# Estimates from a network trained on simulations for known or invented materials

With ML-r²SCAN, we obtain for a-Ta₂O₅-BaO-CaO (molar ratio 35.1:33.8:31.1) (remark: a learned potential made the glass) an ε(0) of 14.6.
With ML-r²SCAN, we obtain for a-Ta₂O₅-La₂O₃-HfO₂ (molar ratio 51.8:23.7:24.6) (remark: a learned potential made the glass) an ε(0) of 20.0.
With ML-r²SCAN, we obtain for a-SiO₂-B₂O₃-Ga₂O₃ (molar ratio 70.1:16.2:13.6) (remark: a learned potential made the glass) an ε(0) of 4.64.
Calculations on a-Zr₀.₉Ti₀.₁O₁.₅₈N₀.₂₈ with ML-r²SCAN (remark: a learned potential made the glass) yield an ε(0) of 26.4.